Crystal, Theory, Remark, Result
β-Al0.5In0.25Ga1.25O3/β-Al1.5In0.25Ga0.25O3 on β-Ga2O3(−201), an ML model of a dielectric-dependent hybrid + spin-orbit coupling, this method failed a lab check, hole barrier from β-Al0.5In0.25Ga1.25O3 into β-Al1.5In0.25Ga0.25O3 0.34 eV
junction between β-(Al0.625Ga0.375)2O3 and β-(Al0.75Ga0.25)2O3 (substrate: β-Sc2O3(001)), an ML model of a dielectric-dependent hybrid + spin-orbit coupling, this method failed a lab check, hole barrier from β-Al1.25Ga0.75O3 into β-Al1.5Ga0.5O3 0.08 eV
junction between β-Al1.25In0.5Ga0.25O3 and β-(In0.125Ga0.875)2O3 (substrate: β-Al0.75Ga1.25O3(−201)), an ML model of a dielectric-dependent hybrid + spin-orbit coupling, this method failed a lab check, hole barrier from β-Al1.25In0.5Ga0.25O3 into β-In0.25Ga1.75O3 -0.02 eV
junction between NaNbO3 and PbTiO3 (substrate: KNbO3(001)), an ML model of a dielectric-dependent hybrid + spin-orbit coupling, this method failed a lab check, hole barrier from NaNbO3 into PbTiO3 -1.01 eV
junction between La0.5Y0.5Al0.25Sc0.75O3 and KTa0.75Nb0.25O3 (substrate: SrZr0.25Ti0.75O3(001)), an ML model of a dielectric-dependent hybrid + spin-orbit coupling, this method failed a lab check, hole barrier from La0.5Y0.5Al0.25Sc0.75O3 into KTa0.75Nb0.25O3 0.02 eV
junction between SrSnO3 and K0.5Na0.5NbO3 (substrate: Ba0.5Pb0.5ZrO3(001)), an ML model of a dielectric-dependent hybrid + spin-orbit coupling, this method failed a lab check, hole barrier from SrSnO3 into K0.5Na0.5NbO3 -0.75 eV
junction between SrHfO3 and Sr0.5Pb0.5SnO3 (substrate: BaSnO3(001)), an ML model of a dielectric-dependent hybrid + spin-orbit coupling, this method failed a lab check, hole barrier from SrHfO3 into Sr0.5Pb0.5SnO3 -0.80 eV
β-In0.25Ga1.75O3/β-Al0.25In0.5Ga1.25O3 on β-Al0.5In0.25Ga1.25O3(010), an ML model of a dielectric-dependent hybrid + spin-orbit coupling, this method failed a lab check, hole barrier from β-In0.25Ga1.75O3 into β-Al0.25In0.5Ga1.25O3 -0.17 eV
junction between Sr0.5Ca0.5SnO3 and SrGeO3 (substrate: AgTaO3(001)), an ML model of a dielectric-dependent hybrid + spin-orbit coupling, this method failed a lab check, hole barrier from Sr0.5Ca0.5SnO3 into SrGeO3 -0.83 eV
junction between LaAl0.75Sc0.25O3 and PbTiO3 (substrate: SrTiO3(001)), an ML model of a dielectric-dependent hybrid + spin-orbit coupling, this method failed a lab check, hole barrier from LaAl0.75Sc0.25O3 into PbTiO3 -1.20 eV
junction between La0.5Bi0.5LuO3 and NaTa0.5Sb0.5O3 (substrate: PbHfO3(001)), an ML model of a dielectric-dependent hybrid + spin-orbit coupling, this method failed a lab check, hole barrier from La0.5Bi0.5LuO3 into NaTa0.5Sb0.5O3 1.11 eV
junction between PbSnO3 and KTa0.5Nb0.5O3 (substrate: SrTiO3(001)), an ML model of a dielectric-dependent hybrid + spin-orbit coupling, this method failed a lab check, hole barrier from PbSnO3 into KTa0.5Nb0.5O3 0.67 eV
junction between β-Al0.75In0.5Ga0.75O3 and β-(Al0.125Ga0.875)2O3 (substrate: β-Al1.5Ga0.5O3(010)), an ML model of a dielectric-dependent hybrid + spin-orbit coupling, this method failed a lab check, hole barrier from β-Al0.75In0.5Ga0.75O3 into β-Al0.25Ga1.75O3 0.11 eV
junction between YAlO3 and SrSn0.75Ti0.25O3 (substrate: LaAlO3(001)), an ML model of a dielectric-dependent hybrid + spin-orbit coupling, this method failed a lab check, hole barrier from YAlO3 into SrSn0.75Ti0.25O3 0.14 eV
junction between SrSnO3 and LaYO3 (substrate: KNbO3(001)), an ML model of a dielectric-dependent hybrid + spin-orbit coupling, this method failed a lab check, hole barrier from SrSnO3 into LaYO3 -0.76 eV
junction between β-Al0.25In0.25Ga1.5O3 and β-(Al0.75Ga0.25)2O3 (substrate: β-Al0.75Ga1.25O3(001)), an ML model of a dielectric-dependent hybrid + spin-orbit coupling, this method failed a lab check, hole barrier from β-Al0.25In0.25Ga1.5O3 into β-Al1.5Ga0.5O3 0.36 eV